ML-r2SCAN+rVV10 predicts that a (112) slab of Sc<sub>3</sub>Li<sub>2</sub>Ge<sub>3</sub> (Cmcm, No. 63) has a workfunction of 3.71 eV.
ML-r2SCAN with HSE06 band edges gives TiAl3 on CdS(10-10) (remark: this method failed a lab check) an electron injection barrier of -0.02 eV.
ML-r²SCAN predicts that crystalline Nb3Hf on amorphous SiO2 (remark: a learned potential made the glass; this method failed a lab check) has a metal gate effective work function of 3.84 eV.
ML-PBEsol + spin-orbit coupling predicts that PdRe (P4/mmm, No. 123) has a ρ(300 K) of 13.7 uOhm cm.
ML-r2SCAN+rVV10 with HSE06 band edges predicts that an yttrium nitride (100) [Fm-3m]/copper indium sulfide (110) [I-42d] junction has a VBM of YN relative to CuInS<sub>2</sub> of -0.09 eV.
ML-r²SCAN gives In<sub>6</sub>Ba<sub>9</sub>As<sub>4</sub>N<sub>8</sub> (F-43m, No. 216) (remark: without LO-TO splitting) a highest-frequency Γ mode without LO–TO splitting of 585 cm⁻¹.
ML-r²SCAN gives the (001) surface of TaBe2Zn3Ir2Pd8 (I212121) a r2SCAN-calculated fluorine adsorption energy ΔE_F of -0.96 eV.
ML-r2SCAN+rVV10 predicts that amorphous Al<sub>56</sub>Nb<sub>44</sub> alloy (at.%, mass density 2.514 g cm⁻³) (remark: a learned potential made the glass) has a Young's modulus of elasticity of 160 GPa.
ML-r2SCAN+rVV10 predicts that an isolated Pt solute atom in Bi (R-3m, No. 166) has a solution energy relative to the elemental solute of 0.73 eV.
ML-r2SCAN+U gives Cu<sub>3</sub>LiNa<sub>2</sub>O<sub>6</sub> (P-1, No. 2) a conduction-band effective mass of 1.67 m_0.
ML-r²SCAN predicts that Ni<sub>3</sub>Cs<sub>6</sub>Sb<sub>2</sub>P<sub>4</sub> (Cmcm, No. 63) has an effective mass (holes) of 2.92 m_0.
ML-r²SCAN predicts that a (11-20) slab of GaCr<sub>4</sub> (R-3m, No. 166) has a workfunction of 4.68 eV.
ML-r2SCAN+rVV10 predicts that the lithium hydride (100) [Fm-3m]/magnesium orthosilicate (100) [Pnma] interface (remark: this method failed a lab check) has a work of separation (WoS) of 1.04 J/m².
ML-r²SCAN predicts that the (01-12) surface of ScB3C3 (R-3c) has a workfunction of 4.24 eV.
ML-r²SCAN gives Cu<sub>2</sub>Ag<sub>4</sub>SbAsS<sub>8</sub> (C2/m, No. 12) a bulk modulus B<sub>0</sub> of 63 GPa.
ML-r²SCAN predicts that a (010) slab of FeCu<sub>2</sub>GeSe<sub>4</sub> (Pmn2<sub>1</sub>, No. 31) has a surface formation energy of 0.22 J/m².
ML-r2SCAN+rVV10 gives Rb2Mg3In7AgRh2 (P-62m) a G of 17.0 GPa.
ML-r2SCAN+rVV10 predicts that a-C<sub>50</sub>H<sub>23</sub>Si<sub>27</sub> (mass density 2.249 g cm⁻³) (remark: a learned potential made the glass) has a Young's modulus of elasticity of 171 GPa.
ML-r²SCAN predicts that the interface between largely disordered RhZr and a-Al<sub>2</sub>O<sub>3</sub>, with 4.5 O/nm² at the interface (remark: a learned potential made the glass) has an unrelaxed work of separation of 3.35 J/m².
ML-r2SCAN+rVV10 with HSE06 band edges predicts that a cesium bromide (100) [Pm-3m]/silver cobalt oxide (10-10) [P6<sub>3</sub>/mmc] junction has a VBM of CsBr relative to AgCoO<sub>2</sub> of -0.94 eV.
ML-r2SCAN+rVV10 predicts that R-3c IrF3(10-11) on Cmc21 Si2N2O(010), fit 2 (remark: this method failed a lab check) has a work of separation (WoS) of 2.45 J/m².
ML-r²SCAN gives amorphous Fe34B50Co8Mo8 (remark: a learned potential made the glass) a formation energy relative to the pure elements of -0.03 eV per atom.
ML-GGA-PBEsol gives Ca6NiSn2 (P-43m) a G of 20.3 GPa.
ML-r2SCAN+rVV10 predicts that a-B<sub>44</sub>C<sub>56</sub> (at.%, mass density 2.583 g cm⁻³) (remark: a learned potential made the glass) has a formation energy relative to the pure elements of 0.42 eV per atom.
ML-r²SCAN predicts that NaSc3SiSnS8 (P3) has a conduction-band effective mass of 1.38 m_0.
ML-r2SCAN+rVV10 with HSE06 band edges gives terbium(10-10) [P6<sub>3</sub>/mmc]/cadmium fluoride (111) [Fm-3m] (remark: this method failed a lab check; 4f levels left out) an electron injection barrier of 0.11 eV.
ML-r2SCAN, quasi-harmonic to first order predicts that BaSi<sub>4</sub>O<sub>9</sub> (Pmmn, No. 59) has a r2SCAN-calculated average linear thermal expansivity at T = 300 K of 5.0 ×10⁻⁶ K⁻¹.
ML-r²SCAN predicts that TiZnHg2O5 (C2/c) (remark: without LO-TO splitting) has a highest-frequency Γ mode without LO–TO splitting of 729 cm⁻¹.
ML-rev-vdW-DF2 predicts that SrS<sub>2</sub> (I4/mmm, No. 139) has a predicted E<sub>g</sub> of 1.29 eV.
ML-r²SCAN gives RhK<sub>3</sub>F<sub>6</sub> (R-3, No. 148) an effective mass (holes) of 47 m_0.
ML-r²SCAN gives amorphous La66B27Bi7 oxide (remark: a learned potential made the glass) a total dielectric constant (electronic + ionic) of 21.2.
ML-r2SCAN+rVV10 with HSE06 band edges gives Pmn21 AgCu2PS4(010) on P63/mmc SrCuAs(11-20) a VBM of AgCu<sub>2</sub>PS<sub>4</sub> relative to SrCuAs of -1.55 eV.